Estimates, from a fitted model

Table. ML-estimated thermal conductivity κ [W/(cm K)].
Hg$_{0.62}$Cd$_{0.38}$Te: 0.010
YAgF$_{4}$: 0.016
SiTe$_{5}$Ge$_{3}$: 0.009
Eu$_{0.6}$Yb$_{1.4}$Ti$_{2}$O$_{7}$ (C2/m): 0.027
Cu$_{0.68}$Ag$_{0.3}$In$_{0.9}$Ga$_{0.1}$Te$_{2}$: 0.016
Hf3Mn3Sb4: 0.052
Nb$_{7}$B$_{3.3}$Pt$_{0.7}$C$_{4}$ (Immm): 0.25
YAl$_{2}$Pd$_{4.9}$Pr$_{0.1}$ (I4/mmm): 0.33
Cs$_{0.7}$Rb$_{0.3}$Cl: 0.0073
Ba$_{2}$Mg$_{2}$OP$_{2}$: 0.016
Zn$_{0.95}$Mg$_{0.05}$S: 0.10
CsY$_{7}$S$_{11}$: 0.018
GeFeSb: 0.059
I$_{3}$K$_{2}$Rb: 0.015
Li$_{0.0275}$Cu$_{0.5225}$Ag$_{0.4}$InTe$_{2}$: 0.015
YBe$_{13}$: 0.59
La$_{4}$InSbTe$_{9}$: 0.0052
OPb$_{2}$Se: 0.013
Zn$_{0.8}$Be$_{0.2}$Se: 0.050
Sr$_{2}$Ge$_{6}$S$_{11}$: 0.012
cubic perovskite cesium zinc trifluoride: 0.028
Cu$_{0.88}$Ag$_{0.1}$Nd$_{0.3}$Nb$_{0.7}$Te$_{2}$: 0.009
GdAlFe$_{4}$O$_{9}$: 0.041
Hf$_{2}$PdP: 0.10
Sc0.75Yb0.25BO3: 0.075
Eu$_{0.8}$Sr$_{0.2}$F$_{2}$: 0.022
Na2YYbF8: 0.026
CaCrH4O6 (C2/c): 0.022
sodium tetrabromogallate (NaGaBr$_{4}$): 0.0070
Cd$_{0.91}$Mn$_{0.09}$Te: 0.020
BaPdSO$_{4}$: 0.024
Ba$_{2}$MgP$_{2}$: 0.012